These calculated values have been blurred a little, so none is exact

approximate HSE06 gives the scandium-zirconium pair (Sc_Hf–Zr_Hf) in baddeleyite-type HfO₂ (remark: the host may rearrange around Sc_Hf(+1)) an Eb for (Sc_Hf–Zr_Hf)⁺¹ from Sc_Hf⁺¹ + Zr_Hf⁰ (positive means attraction) of -0.29 eV.
approximate HSE06 gives the oxygen-vacancy pair (O_C–V_C) in beta-SiC an Eb for (O_C–V_C)⁺¹ from O_C⁺¹ + V_C⁰ (positive means attraction) of 1.99 eV.